Surrogate-model predictions for known or invented materials (not simulated directly):

Sc9Ge3WO13 (space group P3m1), neutral W vacancy
functional: ML-r2SCAN
change of the net moment by a vacancy: 0.123 μB

ZnTa$_{2}$O$_{5}$ (space group Pmmm), neutral vacancy on the O sublattice
functional: ML-r2SCAN
change of the net moment by a vacancy: 0.001 μB

Eu8Bi5I (space group I-4), neutral Eu vacancy
functional: ML-r²SCAN+rVV10
change of the net moment by a vacancy: -4.020 μB

monoclinic praseodymium aluminum borate, neutral vacancy on the O sublattice
functional: ML-r2SCAN
remark: 4f moments left out
change of the net moment by a vacancy: 0.001 μB

K$_{3}$Sr$_{2}$NpGeSe$_{8}$ (space group P-1), neutral vacancy on the Se sublattice
functional: ML-r²SCAN+rVV10
change of the net moment by a vacancy: 0.044 μB

CsScW$_{2}$O$_{8}$ (space group I-4), neutral vacancy on the Cs sublattice
functional: ML-r2SCAN
change of the net moment by a vacancy: 0.594 μB

Li$_{4}$ZrTe$_{4}$ (space group I-42m), neutral vacancy on the Li sublattice
functional: ML-r2SCAN
change of the net moment by a vacancy: 0.685 μB

Zn$_{2}$N (space group P-3), neutral vacancy on the N sublattice
functional: ML-r2SCAN
change of the net moment by a vacancy: 0.004 μB

Zr$_{6}$Be$_{4}$IrPd$_{5}$Se$_{3}$ (space group P-4), neutral vacancy on the Se sublattice
functional: ML-r²SCAN+rVV10
change of the net moment by a vacancy: 0.001 μB

Dy6TlSi2 (space group Immm), neutral Si vacancy
functional: ML-r2SCAN
remark: 4f moments left out
change of the net moment by a vacancy: -0.002 μB

PdLaAuSi$_{3}$ (space group Fmmm), neutral vacancy on the Au sublattice
functional: ML-r2SCAN
change of the net moment by a vacancy: 0.000 μB

Sr$_{3}$B$_{2}$Se$_{2}$S$_{2}$ (space group R-3m), neutral vacancy on the S sublattice
functional: ML-r2SCAN
change of the net moment by a vacancy: -0.002 μB

Hf$_{4}$NbC$_{4}$N (space group I4/m), neutral vacancy on the N sublattice
functional: ML-r2SCAN
change of the net moment by a vacancy: 0.000 μB

Sr$_{4}$As$_{2}$S (space group I-42d), neutral vacancy on the S sublattice
functional: ML-r²SCANh
change of the net moment by a vacancy: 0.000 μB

BaLaCuTe$_{3}$ (space group Pnma), neutral vacancy on the Te sublattice
functional: ML-r2SCAN
change of the net moment by a vacancy: 0.002 μB

Sn$_{2}$Sc$_{4}$CeO$_{12}$ (space group P1), neutral vacancy on the O sublattice
functional: ML-r2SCAN
change of the net moment by a vacancy: 0.006 μB

Ni$_{3}$Cr$_{9}$O$_{16}$ (space group P-3m1), neutral vacancy on the O sublattice
functional: ML-r2SCAN
change of the net moment by a vacancy: -0.008 μB

Zr2TiN4 (space group Amm2), neutral N vacancy
functional: ML-r2SCAN
change of the net moment by a vacancy: 0.004 μB

AlInTeO$_{6}$ (space group P-31c), neutral vacancy on the O sublattice
functional: ML-r2SCAN
change of the net moment by a vacancy: 0.001 μB

Pt3SnBi2 (space group P63/mmc), neutral Pt vacancy
functional: ML-r²SCAN+rVV10
change of the net moment by a vacancy: 0.001 μB

Cd3As (space group R3m), neutral Cd vacancy
functional: ML-r²SCAN+rVV10
change of the net moment by a vacancy: 0.002 μB

AlGeS$_{3}$ (space group P-31m), neutral vacancy on the S sublattice
functional: ML-r²SCAN+rVV10
change of the net moment by a vacancy: 0.000 μB

NaMgScWN4 (space group Pc), neutral N vacancy
functional: ML-r2SCAN
change of the net moment by a vacancy: 1.002 μB

Ba$_{2}$In$_{5}$Zn$_{5}$ (space group Pmmm), neutral vacancy on the Zn sublattice
functional: ML-r2SCAN
change of the net moment by a vacancy: 0.003 μB

Sr$_{2}$Ga$_{3}$B (space group P-6m2), neutral vacancy on the Ga sublattice
functional: ML-r²SCAN+rVV10
change of the net moment by a vacancy: -0.001 μB

Ba$_{4}$As$_{2}$S (space group I-42d), neutral vacancy on the S sublattice
functional: ML-r²SCAN+rVV10
change of the net moment by a vacancy: 0.002 μB

Co$_{3}$InSnTe$_{2}$ (space group R-3m), neutral vacancy on the Te sublattice
functional: ML-r2SCAN
change of the net moment by a vacancy: 0.348 μB

MgHf4Sn8 (space group R-3m), neutral Sn vacancy
functional: ML-r²SCAN+rVV10
change of the net moment by a vacancy: 0.001 μB

Mn$_{3}$Zn$_{2}$W$_{3}$O$_{14}$ (space group P-1), neutral vacancy on the O sublattice
functional: ML-r2SCAN
change of the net moment by a vacancy: 0.002 μB

Ca2VO4Cl (space group Pbcm), neutral O vacancy
functional: ML-r2SCAN
change of the net moment by a vacancy: 0.004 μB

calcium metaantimonate (space group Pbcn), neutral vacancy on the O sublattice
functional: ML-r2SCAN
change of the net moment by a vacancy: 0.000 μB

ScAsS3 (space group R-3), neutral S vacancy
functional: ML-r2SCAN
change of the net moment by a vacancy: 0.000 μB